These calculated values have been blurred a little, so none is exact

## tetragonal SrTiO3, Na replacing Sr adjacent to Na replacing Sr
approximate HSE results
remark: sensitive to the host's soft mode; the perfect host can distort, which the reference lacks; the host may rearrange around Na_Sr–Na_Sr(0)
association energy ((Na_Sr–Na_Sr)⁰ from Na_Sr⁻ + Na_Sr⁻ + 2 h⁺, energy released on pairing): 0.26 eV

## C [Fd-3m, No. 227], substitutional B adjacent to substitutional Sn
approximate HSE results
association energy ((B_C–Sn_C)⁰ from B_C⁻ + Sn_C⁰ + h⁺, energy released on pairing): 1.81 eV

## 4H-SiC, antisite C on the Si sublattice adjacent to Sc replacing Si
approximate HSE results
association energy ((C_Si–Sc_Si)⁰ from C_Si⁰ + Sc_Si⁰, energy released on pairing): 0.74 eV

## quartz (SiO2) [P3_221, No. 154], Mg replacing Si adjacent to Na at an interstitial site
approximate HSE results
association energy ((Mg_Si–Na_i)⁰ from Mg_Si⁻ + Na_i⁺, energy released on pairing): 1.26 eV

## wurtzite AlN [P63mc], Mg on Al's site next to S on N's site
approximate HSE results
association energy ((Mg_Al–S_N)⁺ from Mg_Al⁰ + S_N⁺, energy released on pairing): 0.1 eV

## α-Al2O3 [R-3c], Ge on Al's site next to Y on Al's site
approximate HSE results
remark: Ge_Al–Y_Al(-3) may not be converged; some electrons of Ge_Al–Y_Al(-3) may be the host's own; some electrons of Ge_Al(-3) may be the host's own
association energy ((Ge_Al–Y_Al)³⁻ from Ge_Al³⁻ + Y_Al⁰, energy released on pairing): 1.14 eV

## diamond cubic Si, substitutional C adjacent to substitutional P
approximate HSE results
association energy (E_F at the VBM, energy released on pairing): -0.91 eV

## monoclinic ZrO2 [P2_1/c, No. 14], F replacing O adjacent to Ge replacing Zr
approximate HSE results
association energy ((F_O–Ge_Zr)⁺ from F_O⁺ + Ge_Zr⁰, energy released on pairing): 0.13 eV

## baddeleyite-type HfO2, Lu replacing Hf adjacent to F at an interstitial site
approximate HSE results
remark: Lu_Hf–F_i(0) can rearrange into a lower defect; the host may rearrange around Lu_Hf–F_i(0); Lu_Hf–F_i can rearrange into a lower defect; F_i(+1) can rearrange into a lower defect; F_i can rearrange into a lower defect
association energy ((Lu_Hf–F_i)⁰ from Lu_Hf⁻ + F_i⁺, energy released on pairing): 0.88 eV

## 2H-WS2 [P63/mmc], C on S's site next to C on S's site
approximate HSE results
association energy (E_F at midgap, energy released on pairing): 0.17 eV

## zinc-blende CdTe [F-43m, No. 216], As replacing Te adjacent to a Cd vacancy
approximate HSE results
remark: As_Te–v_Cd(+3) can rearrange into a lower defect; As_Te–v_Cd can rearrange into a lower defect; the host may rearrange around As_Te(+1)
association energy ((As_Te–V_Cd)³⁺ from As_Te⁺ + V_Cd⁰ + 2 h⁺, energy released on pairing): 1.81 eV

## zinc-blende SiGe [F-43m, No. 216], Ga replacing Si adjacent to Sn replacing Ge, ordered mixed crystal
approximate HSE results
remark: Sn_Ge(0) can rearrange into a lower defect
association energy (E_F at midgap, energy released on pairing): -0.09 eV

## hexagonal GaN, Ca replacing Ga adjacent to H at an interstitial site
approximate HSE results
association energy ((Ca_Ga–H_i)⁰ from Ca_Ga⁻ + H_i⁺, energy released on pairing): 2.12 eV

## wurtzite ZnO [P63mc], Na on Zn's site next to a vacancy of O
approximate HSE results
remark: a level of Na_Zn may be missing
association energy (neutral defects, energy released on pairing): 2.29 eV

## monoclinic Ga2O3, In replacing Ga adjacent to Si replacing Ga
approximate HSE results
association energy ((In_Ga–Si_Ga)⁺ from In_Ga⁰ + Si_Ga⁺, energy released on pairing): 0.16 eV

## c-In2O3, Si replacing In adjacent to an In vacancy
approximate HSE results
association energy (neutral defects, energy released on pairing): 2.01 eV

## zinc-blende GaAs [F-43m], C on As's site next to Si on Ga's site
approximate HSE results
association energy (E_F at midgap, energy released on pairing): 0.44 eV